Machine-learning estimates, not calculations

estimated HSE06 predicts that the Re_Zr-Y_Hf complex in HZO in No. 7 (an ordered alloy) has a binding energy (positive if they attract) (Re_Zr(-2) + Y_Hf(-1) → Re_Zr–Y_Hf(-3)) of -0.16 eV.
ML-estimated HSE06 gives the Si_Ga-Ni_i complex in wurtzite gallium(III) nitride in No. 186 a binding energy (positive if they attract) (between neutral defects) of 0.05 eV.
surrogate HSE06 predicts that the Re_Hf-F_i complex in monoclinic hafnia has a binding energy (positive if they attract) (Fermi level at mid-gap) of 0.36 eV.
surrogate HSE06 gives Co on Si's site next to Ge on Si's site in 4H-SiC in P63mc a binding energy (positive if they attract) (Co_Si(+1) + Ge_Si(0) → Co_Si–Ge_Si(+1)) of 0 eV.
ML-HSE06 gives the Ca_Si-H_i complex in α-quartz silicon dioxide in No. 154 a binding energy (positive if they attract) (Ca_Si(0) + H_i(+1) → Ca_Si–H_i(+1)) of 2.03 eV.
surrogate HSE06 predicts that the Li_Zn-Na_In complex in IGZO in No. 10 (an ordered alloy) (remark: shallow levels aren't counted) has a transition level below conduction band (0/-1) of 2.22 eV.
estimated HSE06 predicts that the Cu_Ga-Ta_Ga complex in cubic gallium(III) arsenide has a binding energy (positive if they attract) (Cu_Ga(-1) + Ta_Ga(+2) → Cu_Ga–Ta_Ga(+1)) of 0.66 eV.
ML-predicted HSE06 predicts that the In_Zr-W_Zr complex in baddeleyite (zirconium dioxide) has a binding energy (positive if they attract) (Fermi level at the host's own trapped hole's level) of 0.01 eV.
surrogate HSE06 gives the Fe_i-N_i complex in cubic yttria a binding energy (positive if they attract) (Fermi level at the conduction band's bottom) of 0.43 eV.
ML-estimated HSE06 predicts that the Cr_i-N_i complex in diamond cubic silicon has a binding energy (positive if they attract) (between neutral defects) of 2.17 eV.
surrogate HSE06 predicts that the Sn_Al-Sn_Al complex in α-aluminum oxide in No. 167 has a binding energy (positive if they attract) (between neutral defects) of 1.2 eV.
surrogate r²SCAN predicts that migration of the vanadium interstitial in zinc blende cadmium telluride (neutral) has a migration barrier of 0.76 eV.